compound; method; remark; hole barrier from the first layer into the second [eV]
La0.5Bi0.5ScO3–LaSc0.75Y0.25O3 heterointerface on SrTiO3(001); an ML model of a dielectric-dependent hybrid + spin-orbit coupling; this method failed a lab check; 0.87
β-AlGaO3–β-Al1.5Ga0.5O3 heterointerface on β-Ga2O3(−201); an ML model of a dielectric-dependent hybrid + spin-orbit coupling; this method failed a lab check; 0.18
β-Al0.25In0.25Ga1.5O3–β-AlGaO3 heterointerface on β-Al0.25Ga1.75O3(−201); an ML model of a dielectric-dependent hybrid + spin-orbit coupling; this method failed a lab check; 0.33
Na0.5Ag0.5SbO3/Sr0.5Pb0.5Sn0.75Ge0.25O3 on Ba0.5Pb0.5Zr0.25Sn0.75O3(001); an ML model of a dielectric-dependent hybrid + spin-orbit coupling; this method failed a lab check; 0.09
β-Al0.25In0.25Ga1.5O3–β-AlGaO3 heterointerface on β-Al0.75Ga1.25O3(001); an ML model of a dielectric-dependent hybrid + spin-orbit coupling; this method failed a lab check; 0.18
β-Al1.5Ga0.5O3–β-Al1.25Ga0.75O3 heterointerface on β-Ga2O3(010); an ML model of a dielectric-dependent hybrid + spin-orbit coupling; this method failed a lab check; -0.06
YGaO3/BiScO3 on CaHfO3(001); an ML model of a dielectric-dependent hybrid + spin-orbit coupling; this method failed a lab check; -0.97
BaZrO3–Ba0.5Sr0.5Sn0.25Ti0.75O3 heterointerface on AgNbO3(001); an ML model of a dielectric-dependent hybrid + spin-orbit coupling; this method failed a lab check; -0.34
PbHfO3–SrZr0.75Sn0.25O3 heterointerface on CaSnO3(001); an ML model of a dielectric-dependent hybrid + spin-orbit coupling; this method failed a lab check; 1.39
β-Al1.25Ga0.75O3–β-Al0.75In0.5Ga0.75O3 heterointerface on β-Ga2Te3(001); an ML model of a dielectric-dependent hybrid + spin-orbit coupling; this method failed a lab check; -0.18
KNbO3/SrHfO3 on KTa0.5Sb0.5O3(001); an ML model of a dielectric-dependent hybrid + spin-orbit coupling; this method failed a lab check; 0.40
Na0.5Ag0.5TaO3/LuInO3 on LaScO3(001); an ML model of a dielectric-dependent hybrid + spin-orbit coupling; this method failed a lab check; -0.05
AgNbO3/KNbO3 on AgTaO3(001); an ML model of a dielectric-dependent hybrid + spin-orbit coupling; this method failed a lab check; 0.78
β-Ga2O3–β-AlGaO3 heterointerface on β-Al0.5In0.5GaO3(−201); an ML model of a dielectric-dependent hybrid + spin-orbit coupling; this method failed a lab check; 0.15
LaLuO3–KTa0.75Nb0.25O3 heterointerface on Ba0.5Sr0.5Hf0.75Ti0.25O3(001); an ML model of a dielectric-dependent hybrid + spin-orbit coupling; this method failed a lab check; 0.20
β-Ga2O3/β-Al0.75In0.5Ga0.75O3 on β-In0.25Ga1.75O3(010); an ML model of a dielectric-dependent hybrid + spin-orbit coupling; this method failed a lab check; 0.00
β-In0.25Ga1.75O3/β-Al0.75Ga1.25O3 on β-Al0.75In0.25GaO3(−201); an ML model of a dielectric-dependent hybrid + spin-orbit coupling; this method failed a lab check; 0.24
BiAl0.5Sc0.5O3/KTaO3 on LaScO3(001); an ML model of a dielectric-dependent hybrid + spin-orbit coupling; this method failed a lab check; 0.50
NaTa0.5Sb0.5O3–K0.5Ag0.5Ta0.5Nb0.5O3 heterointerface on Ca0.5Pb0.5Zr0.5Ge0.5O3(001); an ML model of a dielectric-dependent hybrid + spin-orbit coupling; this method failed a lab check; -0.84
Ba0.5Ca0.5TiO3–BaTiO3 heterointerface on Ba0.5Ca0.5TiO3(001); an ML model of a dielectric-dependent hybrid + spin-orbit coupling; this method failed a lab check; -0.14
β-Al0.5Ga1.5O3–β-Al1.25In0.25Ga0.5O3 heterointerface on β-Al0.75Ga1.25O3(010); an ML model of a dielectric-dependent hybrid + spin-orbit coupling; this method failed a lab check; 0.21
KTa0.75Nb0.25O3/KNbO3 on Ba0.5Pb0.5TiO3(001); an ML model of a dielectric-dependent hybrid + spin-orbit coupling; this method failed a lab check; -0.15
Sr0.5Pb0.5Hf0.25Sn0.75O3–SrTiO3 heterointerface on PbTiO3(001); an ML model of a dielectric-dependent hybrid + spin-orbit coupling; this method failed a lab check; 0.36
SrSnO3/SrSn0.25Ti0.75O3 on NdGaO3(001); an ML model of a dielectric-dependent hybrid + spin-orbit coupling; this method failed a lab check; -0.66